C18H12MnNO7 (space group P-1)
functional: ML-r²SCAN+rVV10
hole mass: 26.6 m_e